- BaO3 (Aea2): ML-G0W0 with spin-orbit coupling predicted E_g 5.9 eV
- Rb2Y2S3O (Cmmm): an ML model of an optimally tuned hybrid with spin-orbit coupling predicted E_g 4.1 eV
- SrThP2 (R-3m): ML-GW (G₀W₀@r2SCAN) predicted E_g 1.1 eV
- MgP2O6 (C2/c): ML-HSE06 hybrid DFT predicted E_g 7.9 eV
- KLaO2 (P6_3/mmc): ML-HSE06 hybrid DFT predicted E_g 5.1 eV
- La14AlAg3C7S10 (P1): ML-HSE06 hybrid DFT predicted E_g 0.6 eV
- Nd2BeO4 (Pna2_1): ML-HSE06 hybrid DFT (remark: 4f levels left out) predicted E_g 5.5 eV
- CdGaRhSe3O (P4/mmm): ML-HSE06 hybrid DFT predicted E_g 0.5 eV